Machine-learning estimates, not calculations

With estimated HSE06, we obtain for Be on Ga's site next to Si on N's site in wurtzite GaN (space group P63mc) a binding energy Eb (positive = bound) for (Be_Ga-Si_N)^{••} formed from Be_Ga′ + Si_N^{•••} of 3.05 eV.

Calculations on the complex formed by a Se substitutional on C and an In substitutional on C (SeC–InC) in 4H-SiC with ML-HSE06 yield a binding energy Eb (positive = bound) for (In_C-Se_C)^{•••} formed from In_C^{•} + Se_C^{••} of -0.39 eV.

With estimated HSE06, we obtain for the complex formed by a Cu interstitial defect and a C substitutional on P (Cu_i–C_P) in cubic GaP a binding energy Eb (positive = bound) for neutral pair from neutral constituents of 2.8 eV.

With ML-HSE06, we obtain for the complex formed by a Be interstitial defect and a Si substitutional on O (Be_i–Si_O) in baddeleyite-type HfO2 a binding energy Eb (positive = bound) for neutral pair from neutral constituents of 4.21 eV.

Calculations on the complex formed by a Na interstitial defect and a Mn interstitial defect (Na_i–Mn_i) in beta-Si3N4 with estimated HSE06 yield a binding energy Eb (positive = bound) for (Mn_i-Na_i)^{•••} formed from Mn_i^{••} + Na_i^{•} of -1.01 eV.

With ML-HSE06, we obtain for P on O's site next to a vacancy of O in Cu2O (space group Pn-3m) a binding energy Eb (positive = bound) for EF at the CBM of 0.2 eV.

With ML-predicted HSE06, we obtain for the complex formed by a K substitutional on Al and a Hf substitutional on Al (KAl–HfAl) in wurtzite AlN a binding energy Eb (positive = bound) for (Hf_Al-K_Al)′ formed from Hf_Al^{•} + K_Al′′ of 1.17 eV.

Calculations on the complex formed by the Ge self-interstitial and a W substitutional on Ge (Ge_i–W_Ge) in α-quartz GeO2 with ML-predicted HSE06 yield a binding energy Eb (positive = bound) for (W_Ge-Ge_i)^{••••} formed from W_Ge^{••} + Ge_i^{••} of -2.44 eV.

Calculations on the complex formed by a Ti substitutional on Al and a Sr substitutional on Al (TiAl–SrAl) in sapphire (Al2O3) with ML-HSE06 yield a binding energy Eb (positive = bound) for neutral pair from neutral constituents of 3.74 eV.

Calculations on the complex formed by a Na substitutional on W and a Mn substitutional on W (NaW–MnW) in 2H-WSe2 (space group P63/mmc, hexagonal) with ML-HSE06 yield a binding energy Eb (positive = bound) for (Mn_W-Na_W)′ formed from Mn_W^{×} + Na_W′ of 1.09 eV.

Calculations on the complex formed by a Si-site vacancy and a Sr substitutional on Si (VSi–SrSi) in alpha-quartz SiO2 (space group P3221, trigonal) with estimated HSE06 yield a binding energy Eb (positive = bound) for (Sr_Si-V_Si)′′ formed from Sr_Si′′ + V_Si^{×} of 3.59 eV.

Calculations on the complex formed by a Ge substitutional on B and a Cl substitutional on N (GeB–ClN) in hexagonal BN with ML-estimated HSE06 yield a binding energy Eb (positive = bound) for (Cl_N-Ge_B)^{•••} formed from Cl_N^{••} + Ge_B^{•} of -1.64 eV.